Estimates for ideal, clean interfaces

surrogate r2SCAN+rVV10 run on Nb6C5 (11-1) deposited on MnIr (101) finished: work of separation = 3.38 J/m²
surrogate r2SCAN+rVV10 run on FeAs2 (001) deposited on cubic ZnS (110) finished: work of separation = 1.01 J/m²
surrogate r2SCAN+rVV10 run on Zr5Al3C (10-10) deposited on Ge (100) (remark: this method failed a lab check: work of separation) finished: work of separation = 2.53 J/m²
surrogate r2SCAN+rVV10 run on Pm-3n V3Si(110) on R-3 Pd20Te7(11-20) finished: work of separation = 4.17 J/m²
surrogate r2SCAN+rVV10 run on Zr(0001) on Si3N4(10−10) (α-silicon nitride structure) (remark: this method failed its lab check) finished: work of separation = 3.57 J/m²
surrogate r2SCAN+rVV10 run on LuRh2 (100) deposited on HfB2 (11-20) finished: work of separation = 4.75 J/m²
surrogate r2SCAN+rVV10 run on Fm-3m Rh2P(110) on P63/mmc AuSn(0001) finished: work of separation = 2.39 J/m²
surrogate r2SCAN+rVV10 run on CaTi2O4 (010) deposited on SrPd5 (11-21) finished: work of separation = 2.32 J/m²
surrogate r2SCAN+rVV10 run on CaAg (111) deposited on NiAs (10-10) finished: work of separation = 1.92 J/m²
surrogate r2SCAN+rVV10 run on Nb (110)/WO3 (010) stack (remark: this method failed a lab check: a work of adhesion's change between two substrates) finished: work of separation = 2.61 J/m²
surrogate r2SCAN+rVV10 run on Pm-3m NbO(110) on Pm-3m SrMg(110) finished: work of separation = 1.62 J/m²
surrogate r2SCAN+rVV10 run on I4/mcm CoSn2(101) on Pm-3m ScAl3(100) finished: work of separation = 1.74 J/m²
surrogate r2SCAN+rVV10 run on YAg (111) deposited on FeAs2 (001) (remark: this method failed a lab check: work of separation) finished: work of separation = 2.99 J/m²
surrogate r2SCAN+rVV10 run on TaIr3 (110) deposited on TlErS2 (0001) (remark: this method failed a lab check: work of separation) finished: work of separation = 1.29 J/m²
surrogate r2SCAN+rVV10 run on trigonal Pr2O3 (01-11) deposited on TlErS2 (0001) finished: work of separation = 0.6 J/m²
surrogate r2SCAN+rVV10 run on AlTi4N3 (0001) deposited on TbZn (111) finished: work of separation = 3.31 J/m²
surrogate r2SCAN+rVV10 run on RuAs2 (101) deposited on CuRhO2 (01-12) finished: work of separation = 2.03 J/m²
surrogate r2SCAN+rVV10 run on Al3Sc (111)/BaO (110) stack (remark: this method failed a lab check: a work of adhesion's change between two substrates) finished: work of separation = 1.32 J/m²
surrogate r2SCAN+rVV10 run on LaMg2 (100) deposited on TiAl3 (001) finished: work of separation = 2.31 J/m²
surrogate r2SCAN+rVV10 run on Nb3B2 (100) deposited on NiB (111) finished: work of separation = 4.31 J/m²
surrogate r2SCAN+rVV10 run on YRh2 (100) deposited on AgIn5Se8 (001) (remark: this method failed a lab check: work of separation) finished: work of separation = 2.12 J/m²
surrogate r2SCAN+rVV10 run on P63/mmc AuSn(0001) on Amm2 SrNb6O16(010) (remark: this method failed a lab check: work of separation) finished: work of separation = 0.82 J/m²
surrogate r2SCAN+rVV10 run on NiAs (10-10) deposited on BaAg5 (11-21) finished: work of separation = 1.66 J/m²
surrogate r2SCAN+rVV10 run on Ag (001)/KTaO3 (110) stack (remark: this method failed a lab check: a work of adhesion's change between two substrates) finished: work of separation = 0.7 J/m²
surrogate r2SCAN+rVV10 run on Sn (101) deposited on CuAlS2 (110) (remark: this method failed a lab check: work of separation) finished: work of separation = 0.62 J/m²
surrogate r2SCAN+rVV10 run on Zr5Al3C (10-10) deposited on Hf5Ge3 (10-10) finished: work of separation = 4.23 J/m²
surrogate r2SCAN+rVV10 run on Pt (111) deposited on Na2Te (111) (remark: this method failed a lab check: work of separation) finished: work of separation = 1.07 J/m²
surrogate r2SCAN+rVV10 run on Cr3C (011) deposited on YFeO3 (100) (remark: this method failed a lab check: work of separation) finished: work of separation = 3.33 J/m²
surrogate r2SCAN+rVV10 run on YbHg (110) deposited on Ta (110) finished: work of separation = 2.66 J/m²
surrogate r2SCAN+rVV10 run on P4/mcc NbTe4(110) on P63/mmc Ru(10-10) finished: work of separation = 2.45 J/m²
surrogate r2SCAN+rVV10 run on Cu6Sn5 (001) deposited on GaSb (110) (remark: this method failed a lab check: work of separation) finished: work of separation = 1.16 J/m²
surrogate r2SCAN+rVV10 run on YMg (110) deposited on Y2MoO6 (110) (remark: this method failed a lab check: work of separation) finished: work of separation = 2.58 J/m²